Surrogate-model predictions

estimated r2SCAN+rVV10 run on bcc Mo (110) grown on hexagonal LiO (0001) (remark: this method failed a lab check: work of separation) finished: work of separation W_sep = 0.82 J/m2
estimated r2SCAN+rVV10 run on Cmcm HfTe5(010) on P63/mmc Zn(0001) finished: work of separation W_sep = 0.33 J/m2
estimated r2SCAN+rVV10 run on cubic Fe4N (100) grown on hexagonal Ti2GaC (0001) finished: work of separation W_sep = 4.79 J/m2
estimated r2SCAN+rVV10 run on cubic MgPd (110) grown on tetragonal FePt (101) finished: work of separation W_sep = 3.14 J/m2
estimated r2SCAN+rVV10 run on tetragonal Th2N2Te (103) grown on cubic Li3Sb (111) finished: work of separation W_sep = 0.8 J/m2
estimated r2SCAN+rVV10 run on orthorhombic Na2PtO2 (011) grown on tetragonal Pr2O2Te (101) finished: work of separation W_sep = 1.04 J/m2
estimated r2SCAN+rVV10 run on orthorhombic BaTiO3 (010) grown on cubic CaF2 (110) finished: work of separation W_sep = 1.2 J/m2
estimated r2SCAN+rVV10 run on cubic CoSi2 (110) grown on antiperovskite K3OI (110) (remark: this method failed a lab check: work of separation) finished: work of separation W_sep = 0.59 J/m2
estimated r2SCAN+rVV10 run on rhombohedral Ti5Al2C3 (0001) grown on hexagonal Co (0001) finished: work of separation W_sep = 5.09 J/m2
estimated r2SCAN+rVV10 run on cubic LaNi2 (110) grown on fcc Au (111) finished: work of separation W_sep = 2.94 J/m2
estimated r2SCAN+rVV10 run on fcc Rh (111) grown on C40 TaGe2 (10-11) finished: work of separation W_sep = 4.14 J/m2
estimated r2SCAN+rVV10 run on cubic FeNi3 (110) grown on orthorhombic SrGd2O4 (001) (remark: this method failed a lab check: work of separation) finished: work of separation W_sep = 1.67 J/m2